melt-quenched amorphous Al0.74Mg0.26O1.37 | ML-DFT-r2SCAN (remark: a learned potential made the glass) | dielectric constant κ (static): 8.7